# Machine-learning estimates

We ran ML-r2SCAN+rVV10 with HSE06 band edges on the C_Sb defect in ordered Ga0.875Al0.125Sb (F-43m) (remark: further charges may be stable) and found that its (0/1-) level relative to the valence band maximum is 0.02 eV.
When a Tl(0001) contact to 1L-MoSSe (S side down) is calculated with ML-r2SCAN+rVV10, the unrelaxed interfacial cleavage energy is 0.53 J/m².
When the N_Te defect in Al1 Ga1 S1 Se1 Te1 (Cc) is calculated with ML-HSE06 (remark: further charges may be stable), the (0/1-) level relative to the valence band maximum is 0.28 eV.
We ran ML-r2SCAN+rVV10 on the wurtzite-structured AlN(10−10)–TiAl(101) interface (remark: this method failed a lab check) and found that its reversible work per unit area to separate the interface into two free surfaces is 2.56 J/m².
We ran an ML model of a dielectric-dependent hybrid with spin–orbit coupling on the BaxPb1−xHfO3 (x = 0.5)/BaxCa1−xHfO3 (x = 0.5) interface on SrSnO3(001) (remark: this method failed a lab check) and found that its conduction band step from Ba0.5Pb0.5HfO3 to Ba0.5Ca0.5HfO3 is 1.01 eV.
We ran ML-r2SCAN+rVV10 on amorphous B69Sb31 oxynitride with 62% N (remark: a learned potential made the glass) and found that its Young's modulus is 77 GPa.
When the (113) face of Al1 Mn4 Rh1 (Amm2) is calculated with ML-r²SCAN, the γ_surf is 1.74 J/m².
When a dilute Ru dopant in bcc Ta is calculated with ML-r²SCAN, the heat of solution ΔH_sol from the pure element is -1.34 eV.
When HfPt3 on 3C-SiC(001) is calculated with ML-r2SCAN with HSE06 band edges (remark: this method failed a lab check), the n-type barrier height is 0.70 eV.
When K2 Nb3 O11 Sb1 (P1) is calculated with ML-HSE06, the predicted E_gap is 4.03 eV.
We ran ML-r2SCAN+rVV10 on amorphous Ge0.71In0.29O1.86 (remark: a learned potential made the glass) and found that its formation energy is -1.73 eV/atom.
We ran ML-r²SCAN on Ac2 H2 S1 Te1 (P-3m1) (at T = 300 K) and found that its phonon thermal conductivity of the isotopically pure crystal is 6.7 W m⁻¹ K⁻¹.